However they are worded, all statements below give machine-learned estimates of the named method's results, not calculations or measurements. Some random noise has been added.

If you need the pair stabilization energy (energy saved by combining two neutral defects into a neutral complex) for interstitial Li and S at an interstitial site on neighbouring sites in germanium, estimated HSE06 gives 0.9 eV.
We consider one N atom in place of a host P atom in the first coordination shell of N occupying one P site in zinc-blende InP, for which the estimated HSE06 neutral complex binding energy is 0.7 eV.
The estimated r2SCAN+rVV10 number for the separation energy per unit area (after relaxation, impurity kept on the side that minimizes the energy) of the Zn(0001)/W2C(101) (ζ-Fe2N structure) interface after the addition of S at 3.5 atoms per nm² (remark: this method has passed no lab check, and failed one on pairs that react) is 1.3 J/m2.
Here the separation energy per unit area (after relaxation, impurity kept on the side that minimizes the energy) for Rh(001) on bixbyite-type Sc2O3(110) with 8.8e14 atoms/cm² of B where the two meet (remark: not checked against measurements) is given by estimated r2SCAN as 1.6 J/m2.
Entry for the interface between Ru(0001) and B-type pentoxide-type Ta2O5(100) containing an amount of F equivalent to 1/2 ML (remark: this method failed a lab check: a work of adhesion's change between two substrates): estimated r2SCAN+rVV10 impurity-modified work of separation = 0.8 J/m2.
The short answer is that the estimated HSE06 cumulative binding energy for the Te3BiV cluster in germanium (remark: all defects neutral) is about 8.48 eV.
For a pair of adjacent defects in SiGe, ordered as zinc blende (the real alloy is random) comprising a single N interstitial and P on the Ge sublattice, we find the estimated HSE06 binding energy (energy released when two neutral defects form a neutral pair) to be 1.81 eV.
In the case of the P_Si substitutional defect at the interface of TaSn2 on SiGe(001) (remark: an idealized interface), the bulk-to-interface segregation energy from estimated r2SCAN is -1.2 eV.
Estimated HSE06 predicts the neutral complex binding energy for the Al interstitial directly beside Al at an interstitial site in Si to be 0.7 eV.
The neutral complex binding energy obtained with estimated HSE06 for a complex of an extra O atom between lattice sites and one B atom in an interstitial position at nearest-neighbour separation in rock-salt MgO is 5.6 eV.
Our estimated r2SCAN+rVV10 estimate of the relaxed separation work (lower of the values for leaving the impurity on the film or on the substrate) for V(110)/rhombohedral oxyfluoride-type YOF(0001) with N at a dose of 2.0e14 cm^-2 between film and substrate (remark: this method failed a lab check: a work of adhesion's change between two substrates) is 0.8 J/m2.
